# Values estimated by a neural network (not first-principles results)

cubic CoAl(110)/orthorhombic ZnSb(100), lattice match 3; ML-r2SCAN+rVV10 (remark: this method failed a lab check); work of separation 1.93 J/m²
rhombohedral Sr3P2O8(01-12)/rhombohedral Sr2NBr(10-14); ML-r2SCAN+rVV10 (remark: this method failed a lab check); work of separation 0.72 J/m²
antiperovskite Na3OCl(100)/YGaN2(010) [Pmc2_1] [wurtzite (10-10)]; ML-r2SCAN+rVV10 (remark: this method failed a lab check); work of separation 1.59 J/m²
P4/nmm PbBrF(001) on F-43m GaP(110); ML-r2SCAN+rVV10 (remark: this method failed a lab check); work of separation 0.24 J/m²
hexagonal MoSe2(0001)/LiGaS2(10-14) [R-3m]; ML-r2SCAN+rVV10 (remark: this method failed a lab check); work of separation 0.33 J/m²
cubic PbS(100)/β-BeO2H2(011); ML-r2SCAN+rVV10 (remark: this method failed a lab check); work of separation 0.39 J/m²
monoclinic HfSe3(001)/hexagonal WC(10-11); ML-r2SCAN+rVV10 (remark: this method failed a lab check); work of separation 1.91 J/m²
cubic KTaO3(110)/hexagonal WSe2(0001); ML-r2SCAN+rVV10 (remark: this method failed a lab check); work of separation 0.27 J/m²
I4/mcm Zr2Si(101) on F-43m GaN(110); ML-r2SCAN+rVV10 (remark: this method failed a lab check); work of separation 2.71 J/m²
P-6m2 GaSe(0001) on P63/mmc MoS2(0001), fit 2; ML-r2SCAN+rVV10 (remark: this method failed a lab check); work of separation 0.26 J/m²
P63/mmc MgMoN2(10-12) on Cmcm NbB(010); ML-r2SCAN+rVV10 (remark: this method failed a lab check); work of separation 3.88 J/m²
I41/amd ZrSiO4(100) on P63/mmc Be(0001); ML-r2SCAN+rVV10 (remark: this method failed a lab check); work of separation 1.11 J/m²
tetragonal NbP(101)/hexagonal WS2(0001); ML-r2SCAN+rVV10 (remark: this method failed a lab check); work of separation 0.63 J/m²
cubic LaMg(110)/cubic RuAl(111); ML-r2SCAN+rVV10 (remark: this method failed a lab check); work of separation 3.69 J/m²
Cmcm Y3Ge4(001) on F-43m GaAs(111)B; ML-r2SCAN+rVV10 (remark: this method failed a lab check); work of separation 1.78 J/m²
I4/mmm NbPd3(101) on C2/m TiO(20-1), fit 2; ML-r2SCAN+rVV10 (remark: this method failed a lab check); work of separation 3.24 J/m²